Q: What does ML-r2SCAN+rVV10 give for Al5CdSi4Sb7 (space group Pmmm)?
A: The predicted bandgap energy is 0.1 eV.

Task: estimate the ML-r2SCAN result for MgNi₂Al (space group Fm3̄m).
Answer: predicted bandgap energy 0.0 eV

Task: estimate the ML-r2SCAN result for Y₃Ru₃GeZn₂ (space group P6̄2m).
Answer: predicted bandgap energy 0.0 eV

Q: What does ML-r2SCAN give for Ta₇V₂₁Zn₅Cd₁₅ (space group C222₁)?
A: The predicted bandgap energy is 0.0 eV.

Task: estimate the ML-r2SCAN result for W₇Ta (space group R3̄m).
Answer: predicted bandgap energy 0.0 eV

Q: What does ML-r2SCAN give for Sc₂Mn₄Ge₃C₃ (space group C2/c)?
A: The predicted bandgap energy is 0.0 eV.

Task: estimate the ML-r2SCAN+rVV10 result for Se₄Ta₃Sr₃As₆ (space group C222).
Answer: predicted bandgap energy 0.0 eV

Task: estimate the ML-r2SCAN result for YRu3B (space group P21/c).
Answer: predicted bandgap energy 0.0 eV